Estimates, from a fitted model

# ML-estimated static dielectric constant; ML-estimated formation enthalpy [eV/atom]
CaHfGeO5 [C2/c]: 17, -3.10
Pb2CoSi2O7: 15, -2.21
BaSi(GeSe3)3: 11, -0.70
AgTi2FeO6 [R3c]: 33, -2.41
CaHfTe3: 26, -1.28
Na0.41Ag1.59MoO4: 9, -1.41
BiSb0.9Mo0.1O4 [C2/c, #15]: 26, -1.54
Bi2Ge0.46Si0.54O5: 36, -1.80